film of VB on ZnSe(110) | ML-DFT-r2SCAN | interface energy: 2.24 J/m²
trigonal MgAl$_2$C$_2$(0001) deposited on tetragonal SnO$_2$(110) | ML-r2SCAN+rVV10 with HSE06 band edges | band offset VBM(MgAl$_2$C$_2$) − VBM(SnO$_2$): 3.08 eV
Y$_2$Sc$_2$C$_2$Co (space group C2/m, No. 12) | ML-DFT-r2SCAN | enthalpy of formation: -0.38 eV per atom
bilayer MnTeSe$_4$ | ML-r2SCAN+rVV10 (remark: this method failed a lab check) | work of separation: 0.338 J/m²
AgMg(110) on LiNbO$_3$(11$\bar{2}$0) (lithium niobate type) | ML-r2SCAN+rVV10 (remark: this method failed a lab check) | work of separation: 1.07 J/m²
film of MoN on Ga$_2$AsSb(001) | ML-r2SCAN with HSE06 band edges (remark: this method failed a lab check) | E$_c$ − E$_F$ at the interface: 0.16 eV
DyY$_2$Fe$_2$B$_2$ (space group Pm, No. 6), (102) face | ML-r2SCAN+rVV10 | E$_{vac}$ − E$_F$: 3.31 eV
amorphous Al66La25Zr9 oxide | ML-r2SCAN with HSE06's shift (remark: a learned potential made the glass; this method failed a lab check) | predicted band gap energy by the Tauc method: 5.83 eV
bilayer VPd$_2$Se$_2$ | ML-r2SCAN+rVV10 (remark: this method failed a lab check) | work of separation: 0.436 J/m²
Sr3Y4Se2N4O (space group P-42m) | ML-DFT-r2SCAN (remark: without LO-TO splitting) | top zone-centre optical mode: 578 cm-1
NaLaMgTiO$_6$ (space group C2/m, No. 12) | ML-DFT-HSE06 | electronic dielectric constant: 3.88
Zn$_2$Fe$_2$C$_3$O$_{11}$ (space group P4$_3$32, No. 212) | ML-DFT-r2SCAN | mean linear CTE at 300 K: 7.0 ppm/°C
Ba(ClO$_3$)$_2$·H$_2$O (space group C2/c, No. 15), Ir$_{\mathrm{O}}$ defect | ML-DD-RSH-CAM (remark: further charges may be stable) | (0/1-) defect level above the top of the valence band: 5.73 eV
amorphous Zr69Zn31 | ML-DFT-r2SCAN (remark: a learned potential made the glass) | dens.: 6.77 g/cm³
W4B (space group I-4m2) | ML-DFT-r2SCAN | bulk resistivity at room temperature: 32.5 μΩ cm
Ge$_{0.65625}$Si$_{0.34375}$/InSb$_{0.6875}$P$_{0.3125}$ heterostructure, strained to InP (001) | ML-HSE06 with spin–orbit coupling (remark: this method failed a lab check) | band offset VBM(Si$_{0.34375}$Ge$_{0.65625}$) − VBM(InP$_{0.3125}$Sb$_{0.6875}$): -0.33 eV
β-Ga$_{1.5}$Al$_{0.5}$O$_3$/β-Al$_{1.25}$In$_{0.25}$Ga$_{0.5}$O$_3$ heterostructure, strained to β-Al$_{0.25}$Ga$_{1.75}$O$_3$ (010) | an ML model of a dielectric-dependent hybrid with spin–orbit coupling (remark: this method failed a lab check) | band offset CBM(β-Al$_{1.25}$In$_{0.25}$Ga$_{0.5}$O$_3$) − CBM(β-Al$_{0.5}$Ga$_{1.5}$O$_3$): 0.25 eV
Ag$_2$CaSe$_2$ (space group P$\bar{3}$m1, No. 164) | ML-DFT-HSE06 | predicted bandgap: 1.50 eV
HfSiO$_4$–crystalline AgTi interface | ML-DFT-r2SCAN (remark: a learned potential made the glass) | work of separation with slabs frozen at the interface geometry: 1.89 J/m²
Sc$_2$S (space group Pmc2$_1$, No. 26) | ML-r2SCAN+rVV10 | elastic shear modulus: 52 GPa
La$_7$Hf$_4$Te$_7$Mo$_7$O$_{53}$ (space group P$\bar{1}$, No. 2) | ML-DFT-HSE06 | predicted bandgap: 2.76 eV
Sr$_4$Zn$_3$Si (space group I$\bar{4}$2m, No. 121) | ML-r2SCAN, quasi-harmonic to first order | average linear CTE at 300 K (r2SCAN): 18.6 ppm/°C
amorphous Hf87Ta13 oxynitride with 35% N | ML-r2SCAN with HSE06's shift (remark: a learned potential made the glass; this method failed a lab check) | predicted band gap energy by the Tauc method: 3.43 eV
SrNi$_2$S$_3$ (space group Cmcm, No. 63) | ML-DFT-HSE06 | predicted bandgap: 1.28 eV